Task: estimate the ML-DFT-r2SCAN result for Sc3GeS2 (space group I4/mmm).
Answer: estimated band gap E_g 0.00 eV

Task: estimate the ML-r2SCAN with HSE06 band edges result for Cl on S's site in Ag2MgGeS4 (space group I-4) (in the growth that favours it most) (remark: further charges may be stable).
Answer: formation energy for E_F in the middle of the band gap 1.05 eV

Q: What does ML-DFT-r2SCAN give for the (110) facet of Mg17Al12 (space group I-43m)?
A: The workfunction is 3.81 eV.

Q: What does ML-DFT-HSE06 give for HgTiO3 (space group P-1)?
A: The estimated band gap E_g is 3.48 eV.

Q: What does ML-HSE06 with spin–orbit coupling give for the interface of In0.4375Ga0.5625As0.9375Sb0.0625 with GaAs0.6875Sb0.3125 grown on InP(110) (remark: this method failed a lab check)?
A: The electron barrier from In0.4375Ga0.5625As0.9375Sb0.0625 into GaAs0.6875Sb0.3125 is 0.22 eV.

Q: What does ML-r2SCANh give for Sr7CuZn8O16 (space group Pmn21)?
A: The estimated band gap E_g is 2.49 eV.

Q: What does ML-DFT-r2SCAN give for Ba6Ru5O15 (space group R32)?
A: The shear elastic modulus is 44.0 GPa.

Q: What does ML-DFT-r2SCAN give for HfTiCr4B6 (space group Pbcm)?
A: The formation enthalpy is -0.62 eV/atom.

Q: What does ML-r2SCAN+rVV10 give for amorphous Te80Ta20 oxide (remark: a learned potential made the glass)?
A: The density ρ is 5.98 g/cm^3.

Task: estimate the ML-r2SCAN with HSE06 band edges result for copper-site magnesium (Mg_Cu) in wurtzite-stannite Cu2HgSiS4 (remark: further charges may be stable).
Answer: E(0/+) - E_VBM 1.60 eV

Task: estimate the ML-HSE06 with spin–orbit coupling result for the interface of CdS0.875Se0.125 with In0.3125Al0.6875As grown on ZnSe0.5Te0.5(001) (remark: this method failed a lab check).
Answer: electron barrier from CdS0.875Se0.125 into In0.3125Al0.6875As 0.90 eV

Q: What does ML-r2SCAN+U give for K3BiNi2O6 (space group C2/m)?
A: The estimated band gap E_g is 1.84 eV.

Task: estimate the ML-r2SCAN+rVV10 result for amorphous 27.8Ta2O5·38.4HfO2·29.1SiO2·4.6La2O3 (remark: a learned potential made the glass).
Answer: density ρ 6.80 g/cm^3

Task: estimate the ML-DFT-HSE06 result for LaVO4 (space group I41/a).
Answer: estimated band gap E_g 4.70 eV

Task: estimate the ML-DFT-HSE06 result for Mn7Co8AlOF31 (space group Cmm2).
Answer: estimated band gap E_g 3.56 eV

Q: What does ML-HSE06 with spin–orbit coupling give for the interface of GaSb with In0.3125Al0.5625Ga0.125P grown on GaSb(001) (remark: this method failed a lab check)?
A: The electron barrier from GaSb into In0.3125Al0.5625Ga0.125P is -0.29 eV.

Task: estimate the ML-DFT-r2SCAN result for the (023) facet of Ir2GaO4 (space group C2/m).
Answer: surface energy per unit area 1.14 J m-2

Q: What does ML-DFT-HSE06 give for Cs4Np3U3S16 (space group R3)?
A: The estimated band gap E_g is 1.40 eV.

Q: What does ML-r2SCAN+rVV10 give for a-Ge13S87 (remark: a learned potential made the glass)?
A: The density ρ is 2.27 g/cm^3.

Task: estimate the ML-r2SCAN with HSE06 band edges result for magnesium-site tellurium (Te_Mg) in ordered Mg0.5Zn0.5S (space group Pmc2_1) (remark: further charges may be stable).
Answer: E(0/+) - E_VBM 1.40 eV

Task: estimate the ML-DFT-r2SCAN result for an AuPb gate electrode on a-HfSiO4, interfacial oxygen 4.5 nm⁻² (remark: a learned potential made the glass).
Answer: unrelaxed work of separation 1.43 J m-2

Task: estimate the ML-GW (G0W0 from r2SCAN) result for SrCaSc2O5 (space group Cmcm).
Answer: estimated band gap E_g 5.42 eV

Q: What does ML-DFT-r2SCAN give for the (110) facet of LiAl5S8 (space group F-43m)?
A: The valence band maximum below the vacuum level is 6.41 eV.

Task: estimate the ML-DFT-r2SCAN result for ScFe5Sn (space group P-62m).
Answer: formation enthalpy -0.01 eV/atom

Task: estimate the ML-DFT-r2SCAN result for Cu11Ga9 (space group P2/m) (remark: without LO-TO splitting).
Answer: highest phonon wavenumber at q = 0 (without LO–TO splitting) 262 cm⁻¹

Task: estimate the ML-r2SCAN with HSE06 band edges result for phosphorus-site carbon (C_P) in Mg3(PO4)2 (space group P2_1/c) (remark: further charges may be stable).
Answer: acceptor ionization energy (-/0) 2.73 eV

Task: estimate the ML-r2SCAN+rVV10 result for H10C11IN2OF2 (space group P-1).
Answer: conduction-band effective mass 6.2 mₑ

Q: What does ML-HSE06 with spin–orbit coupling give for the interface of In0.0625Al0.125Ga0.8125As0.3125P0.6875 with Al0.9375Ga0.0625As0.9375Sb0.0625 grown on GaAs0.8125P0.1875(110) (remark: this method failed a lab check)?
A: The hole barrier from In0.0625Al0.125Ga0.8125As0.3125P0.6875 into Al0.9375Ga0.0625As0.9375Sb0.0625 is -0.03 eV.

Task: estimate the ML-RPBE result for the (10-14) facet of Fe2Co2Ir (space group R-3m).
Answer: CO adsorption energy (RPBE) -1.65 eV

Task: estimate the ML-DFT-HSE06 result for NaMg4Ga4Ag3F24 (space group P-1).
Answer: estimated band gap E_g 4.48 eV

Task: estimate the ML-HSE06 with spin–orbit coupling result for the interface of AlSb with Al0.0625Ga0.9375As grown on GaAs(110) (remark: this method failed a lab check).
Answer: electron barrier from AlSb into Al0.0625Ga0.9375As 0.26 eV

Q: What does ML-DFT-r2SCAN give for a Ta3B4/AlGaN2(0001) stack?
A: The interfacial energy γ is 1.14 J m-2.